Formula, Method, Remark, E_form [eV atom⁻¹]
"a-SiScOxNy (Si:Sc = 64:36, O:N = 78:22)", ML-DFT-r2SCAN, a learned potential made the glass, -2.72
a-As0.21Sb0.24Se0.38S0.17, ML-r2SCAN+D3, a learned potential made the glass, -0.11
a-Si0.84Sr0.16O1.84, ML-DFT-r2SCAN, a learned potential made the glass, -2.98
"a-SiAlYOxNy (Si:Al:Y = 58:24:18, O:N = 80:20)", ML-DFT-r2SCAN, a learned potential made the glass, -2.70
amorphous Ge35Sb37Te28, ML-r2SCAN+D3, a learned potential made the glass, 0.06
a-Ge0.55As0.12Se0.33, ML-r2SCAN+D3, a learned potential made the glass, -0.03
amorphous Mg81Y19 oxynitride with 19% N, ML-DFT-r2SCAN, a learned potential made the glass, -2.43
a-Si0.87Y0.09Al0.04O1.935, ML-DFT-r2SCAN, a learned potential made the glass, -2.99
a-Ge0.16Si0.17As0.08Se0.59, ML-r2SCAN+D3, a learned potential made the glass, -0.25
"a-AlSiOxNy (Al:Si = 68:32, O:N = 63:37)", ML-DFT-r2SCAN, a learned potential made the glass, -2.30
a-Si0.78Sr0.22O1.78, ML-DFT-r2SCAN, a learned potential made the glass, -3.01
"a-SiAlYOxNy (Si:Al:Y = 56:30:14, O:N = 85:15)", ML-DFT-r2SCAN, a learned potential made the glass, -2.78